ML estimates for materials that may not exist (not simulated directly)

glassy bismuth tin oxide (Bi₀.₅₆Sn₀.₄₄O₁.₇₂) / ML-r2SCAN with HSE06's shift (remark: a learned potential made the glass; this method failed a lab check) / predicted band gap energy by the Tauc method: 3.15 eV
a-Ni-Cu-B-Al (24 at.% Cu, 20 at.% B and 6 at.% Al, balance Ni) / ML-r²SCAN (remark: a learned potential made the glass) / energy of formation: -0.11 eV/atom